PaI2O (C2, No. 5), (001) slab by ML-r²SCAN → ionization potential 4.75 eV
In7GaSe8 (R3m), (01-12) surface by ML-r²SCAN → ionization potential 5.50 eV
BeZnTe2 (P-4m2, No. 115), (112) slab by ML-r2SCAN+rVV10 → ionization potential 5.49 eV
Fr6Ca2Ga3AgBr12Cl6 (P-1, No. 2), (011) slab by ML-r2SCAN+rVV10 → ionization potential 5.75 eV
PbBi2O5 (Pnma, No. 62), (031) slab by ML-r²SCAN → ionization potential 5.70 eV
Mg4Hg3Se2S5 (I-4m2, No. 119), (100) slab by ML-r²SCAN → ionization potential 6.04 eV
BaHfGe3O9 (P-6c2, No. 188), (11-20) slab by ML-r²SCAN → ionization potential 6.78 eV
AcBiO3 (Pm-3m, No. 221), (100) slab by ML-r2SCAN+U → ionization potential 4.27 eV
MgBPO5 (P2_1/c, No. 14), (001) slab by ML-r²SCAN → ionization potential 7.58 eV
ordered Ge0.9Si0.1 (R3m, No. 160), (11-20) slab by ML-r2SCAN+rVV10 → ionization potential 4.93 eV
KTaCr2O6 (Pa-3), (100) surface by ML-r2SCAN+U → ionization potential 3.54 eV
YHf3N5 (Cm, No. 8), (11-1) slab by ML-r²SCAN → ionization potential 4.25 eV
RbPdPSe4 (P2_1, No. 4), (100) slab by ML-r2SCAN+rVV10 → ionization potential 5.19 eV
In2Se2S (C2/m, No. 12), (20-1) slab by ML-r2SCAN+rVV10 → ionization potential 6.30 eV
Mg2SiO4 (I4/mmm), (105) surface by ML-r2SCAN+rVV10 → ionization potential 6.29 eV
Tl4Ga2O9 (C2/c), (31-1) surface by ML-r²SCAN → ionization potential 6.61 eV
PbTiO3 (Pm-3m), (211) surface by ML-r²SCAN → ionization potential 6.12 eV
Sr5Ti2N6 (P6_3, No. 173), (10-10) slab by ML-r²SCAN → ionization potential 2.22 eV
RbLaSnSe4 (P4/nbm), (101) surface by ML-r²SCAN → ionization potential 5.35 eV
K2Te2O5 (C2/c), (10-1) surface by ML-r²SCAN → ionization potential 5.18 eV
Sr2CrPbO6 (I4/m, No. 87), (100) slab by ML-r²SCAN → ionization potential 5.40 eV
BaSi2B2O8 (P-1), (1-10) surface by ML-r2SCAN+rVV10 → ionization potential 6.42 eV
CaPb2N2 (R-3m, No. 166), (0001) slab by ML-r2SCAN+rVV10 → ionization potential 4.36 eV
MgSrSn2P4 (I-4, No. 82), (100) slab by ML-r²SCAN → ionization potential 5.04 eV
Co4O5 (Cmcm), (130) surface by ML-r²SCAN → ionization potential 4.72 eV
RaSb2O6 (P-31m, No. 162), (0001) slab by ML-r²SCAN → ionization potential 4.55 eV
BeSiP2 (Pna2_1, No. 33), (120) slab by ML-r²SCAN → ionization potential 5.54 eV
GeS (Pnma), (100) surface by ML-r2SCAN+D4 → ionization potential 5.10 eV
ZnCr2O4 (Pnma, No. 62), (102) slab by ML-r²SCAN → ionization potential 4.71 eV
TiSi2O6 (C2/m, No. 12), (101) slab by ML-r²SCAN → ionization potential 8.05 eV
Rb2HgCd2O4 (I222, No. 23), (100) slab by ML-r2SCAN+rVV10 → ionization potential 4.53 eV
RuSeS (Pmn2_1, No. 31), (010) slab by ML-r²SCAN → ionization potential 4.92 eV